Estimated by a model fitted to DFT

1. SnO2 (P4_2/mnm), migration of the chromium interstitial, rutile, 2+ charge state: estimated r2SCAN meta-GGA migration barrier 0.91 eV
2. SiC (P6_3mc), vacancy-mediated scandium diffusion on the silicon sublattice, 4H, 3+ charge state: ML-predicted r2SCAN meta-GGA migration barrier 4.3 eV
3. GeO2 (P3_121), migration of the vanadium interstitial, α-quartz, 5+ charge state: ML-estimated r2SCAN meta-GGA migration barrier 1.11 eV
4. TaC (Fm-3m), vacancy-mediated yttrium diffusion on the tantalum sublattice, rock-salt: surrogate r2SCAN meta-GGA migration barrier 4.81 eV
5. CaF2 (Fm-3m), migration of the gold interstitial, fluorite-type, 1- charge state: ML-r2SCAN meta-GGA migration barrier 1.08 eV
6. BeO (P63mc), Sc migration by the vacancy mechanism, wurtzite, on Be's site, paired with a vacancy of Be, charge -1: ML-predicted r2SCAN meta-GGA migration barrier 2.32 eV
7. HfSiO4 (I41/amd), Nb migration by the interstitial mechanism, zircon-type, charge +5: estimated r2SCAN meta-GGA migration barrier 1.24 eV
8. Ga2O3 (C2/m), vacancy-mediated tungsten diffusion on the gallium sublattice, β-phase, 2- charge state: ML-estimated HSE06 hybrid DFT migration barrier 2.9 eV
9. WSe2 (P63/mmc), S migration by the interstitial mechanism, bulk 2H, charge +1: ML-predicted HSE06 hybrid DFT migration barrier 1.09 eV
10. Al2O3 (R-3c), vacancy-mediated iron diffusion on the aluminum sublattice, corundum, 2+ charge state: ML-estimated r2SCAN meta-GGA migration barrier 2.8 eV
11. ZnTe (F-43m), F migration by the vacancy mechanism, zinc-blende, on Te's site, paired with a vacancy of Te, charge +3: surrogate HSE06 hybrid DFT migration barrier 1.36 eV
12. TiSi2 (Fddd), vacancy-mediated iron diffusion on the silicon sublattice, C54: ML-estimated r2SCAN meta-GGA migration barrier 1.3 eV
13. Cu2O (Pn-3m), migration of the nickel interstitial, cuprite, 2+ charge state: surrogate HSE06 hybrid DFT migration barrier 0.52 eV
14. Sc2O3 (Ia-3), Ca migration by the vacancy mechanism, bixbyite, on Sc's site, paired with a vacancy of Sc, charge -4: ML-estimated r2SCAN meta-GGA migration barrier 2.59 eV
15. MoS2 (P6_3/mmc), migration of the tungsten interstitial, bulk 2H, 1+ charge state: ML-estimated r2SCAN meta-GGA migration barrier 1.34 eV
16. GaN (P6_3mc), vacancy-mediated arsenic diffusion on the nitrogen sublattice, wurtzite, 3+ charge state: ML-estimated HSE06 hybrid DFT migration barrier 3.29 eV
17. Al5Y3O12 (Ia-3d), vacancy-mediated chlorine diffusion on the oxygen sublattice, garnet, 1+ charge state: ML-r2SCAN meta-GGA migration barrier 3.59 eV
18. HfO2 (Pca21), Co migration by the interstitial mechanism, polar orthorhombic, charge +2: surrogate r2SCAN meta-GGA migration barrier 2.74 eV
19. InGaAs2 (P-4m2), W migration by the interstitial mechanism, ordered zinc-blende, charge +1: ML-predicted r2SCAN meta-GGA migration barrier 0.79 eV
20. ZrO2 (P4_2/nmc), vacancy-mediated manganese diffusion on the zirconium sublattice, tetragonal, 1- charge state: ML-estimated r2SCAN meta-GGA migration barrier 3.01 eV
21. AlAs (F-43m), migration of the cobalt interstitial, zinc-blende, 2+ charge state: estimated HSE06 hybrid DFT migration barrier 0.72 eV
22. ZnSe (F-43m), migration of the arsenic interstitial, zinc-blende, neutral charge state: ML-predicted r2SCAN meta-GGA migration barrier 0.53 eV
23. Ge (Fd-3m), migration of the bromine interstitial, diamond-cubic, 1- charge state: surrogate HSE06 hybrid DFT migration barrier 1.24 eV
24. Rh (Fm-3m), Se migration by the vacancy mechanism, fcc, on Rh's site, paired with a vacancy of Rh: estimated r2SCAN meta-GGA migration barrier 1.62 eV